## Y3RuCo3Ge2 in P-62m
ML-r2SCAN meta-GGA results
mean sound speed: 3.0 km/s

## CuPt5 in F-43m
ML-r2SCAN meta-GGA results
mean sound speed: 2.2 km/s

## Y3InO in Pm-3m
ML-r2SCAN meta-GGA results
mean sound speed: 3.2 km/s

## Mg9Ga13Pd10 in Pmc21
ML-r2SCAN meta-GGA results
mean sound speed: 2.6 km/s

## Cs2(O2)F6 in P1
ML-r2SCAN meta-GGA results
mean sound speed: 1.5 km/s

## Sr2NiAl7 in P-4m2
ML-r2SCAN meta-GGA results
mean sound speed: 3.5 km/s

## CdGa4Sb4Se in R3m
ML-r2SCAN meta-GGA results
mean sound speed: 2.6 km/s

## Ba2MgPd4In3 in P-4m2
ML-r2SCAN meta-GGA results
mean sound speed: 1.6 km/s